Estimates from a network trained on simulations for materials that may not exist

Calculations on tin incorporated on the arsenic sublattice in As4 Ba2 Sr3 in P21/c, no. 14 with ML-r²SCAN+rVV10 with HSE06 band edges (remark: further charges may be stable) yield a (+/0) defect level below the bottom of the conduction band of 1.08 eV. With ML-hybrid DFT (HSE06), we obtain for a zinc antisite on the vanadium site in Se7 V2 Zn2 in C2/c, no. 15 (remark: further charges may be stable) a (+/0) defect level below the bottom of the conduction band of 0.97 eV. With ML-DD-RSH-CAM, we obtain for an oxygen monovacancy in Ni1 O3 Sn1 in P-31m, no. 162 (remark: further charges may be stable) a (+/0) defect level below the bottom of the conduction band of 1.40 eV. Calculations on oxygen incorporated on the arsenic sublattice in As1 Be2 Ge2 P3 in C2, no. 5 with ML-hybrid DFT (HSE06) (remark: further charges may be stable) yield a (+/0) defect level below the bottom of the conduction band of 1.19 eV. Calculations on interstitial hydrogen in As1 S2 Sb2 in C2/m, no. 12 with ML-hybrid DFT (HSE06) (remark: further charges may be stable) yield a (+/0) defect level below the bottom of the conduction band of 0.02 eV. Calculations on phosphorus incorporated on the nitrogen sublattice in Bi1 Ca3 N1 in Pm-3m, no. 221 with ML-r²SCAN with HSE06 band edges (remark: further charges may be stable) yield a (+/0) defect level below the bottom of the conduction band of 1.07 eV. With ML-hybrid DFT (HSE06), we obtain for tin incorporated on the bismuth sublattice in Bi1 Li1 S2 in I-42d, no. 122 (remark: further charges may be stable) a (+/0) defect level below the bottom of the conduction band of 0.85 eV. Calculations on F on Se's site in Sc2TeSe2 in Immm with ML-hybrid DFT (HSE06) (remark: further charges may be stable) yield a (+/0) defect level below the bottom of the conduction band of 0.01 eV. Calculations on silicon incorporated on the gallium sublattice in Ga6 O14 Sr5 in P21/c, no. 14 with ML-hybrid DFT (HSE06) (remark: further charges may be stable) yield a (+/0) defect level below the bottom of the conduction band of 0.00 eV. With ML-r²SCAN+rVV10 with HSE06 band edges, we obtain for antimony incorporated on the tellurium sublattice in Al1 Au1 Te2 in Ibam, no. 72 (remark: further charges may be stable) a (+/0) defect level below the bottom of the conduction band of 1.38 eV. Calculations on fluorine incorporated on the oxygen sublattice in Ca1 O2 in C2/c, no. 15 with ML-hybrid DFT (HSE06) (remark: further charges may be stable) yield a (+/0) defect level below the bottom of the conduction band of 4.19 eV. With ML-hybrid DFT (HSE06), we obtain for lead incorporated on the gallium sublattice in Cu2 Ga1 In1 O4 in P-3m1, no. 164 (remark: further charges may be stable) a (+/0) defect level below the bottom of the conduction band of 0.87 eV. With ML-r²SCAN with HSE06 band edges, we obtain for antimony incorporated on the tin sublattice in As1 P3 Sn2 Zn2 in C2, no. 5 (remark: further charges may be stable) a (+/0) defect level below the bottom of the conduction band of 0.20 eV. Calculations on nitrogen incorporated on the arsenic sublattice in As4 Si2 Sr3 in C2/c, no. 15 with ML-hybrid DFT (HSE06) (remark: further charges may be stable) yield a (+/0) defect level below the bottom of the conduction band of 1.53 eV. With ML-hybrid DFT (HSE06), we obtain for oxygen incorporated on the arsenic sublattice in As1 Bi1 Ir2 Ti2 in Pm, no. 6 (remark: further charges may be stable) a (+/0) defect level below the bottom of the conduction band of 0.99 eV. With ML-hybrid DFT (HSE06), we obtain for tantalum incorporated on the zinc sublattice in Ge1 O3 Zn1 in R-3, no. 148 (remark: further charges may be stable) a (+/0) defect level below the bottom of the conduction band of 0.11 eV. With ML-r²SCAN with HSE06 band edges, we obtain for chlorine incorporated on the oxygen sublattice in Ge1 O6 Se2 in P21/c, no. 14 (remark: further charges may be stable) a (+/0) defect level below the bottom of the conduction band of 2.93 eV. With ML-hybrid DFT (HSE06), we obtain for lanthanum incorporated on the barium sublattice in Ba2 Be1 Sb2 in Cmc21, no. 36 (remark: further charges may be stable) a (+/0) defect level below the bottom of the conduction band of 0.02 eV. With ML-DD-RSH-CAM, we obtain for interstitial lithium in Pt1 S1 in P42/mmc, no. 131 (remark: further charges may be stable) a (+/0) defect level below the bottom of the conduction band of 0.00 eV. With ML-DD-RSH-CAM, we obtain for silicon incorporated on the nitrogen sublattice in In1 N1 in Fm-3m, no. 225 (remark: further charges may be stable) a (+/0) defect level below the bottom of the conduction band of 0.04 eV. Calculations on Si on Ga's site in La2CuGaSe5 in Cmc21 with ML-hybrid DFT (HSE06) (remark: further charges may be stable) yield a (+/0) defect level below the bottom of the conduction band of 0.01 eV. Calculations on chromium incorporated on the copper sublattice in Cu2 Ga1 Te3 in Cc, no. 9 with ML-r²SCAN+rVV10 with HSE06 band edges (remark: further charges may be stable) yield a (+/0) defect level below the bottom of the conduction band of 0.66 eV. Calculations on Ga on La's site in BaLa2Ga2O7 in I4/mmm with ML-hybrid DFT (HSE06) (remark: further charges may be stable) yield a (+/0) defect level below the bottom of the conduction band of 3.86 eV. Calculations on a chlorine monovacancy in Cl2 Mg1 in Fm-3m, no. 225 with ML-DD-RSH-CAM (remark: further charges may be stable) yield a (+/0) defect level below the bottom of the conduction band of 2.52 eV.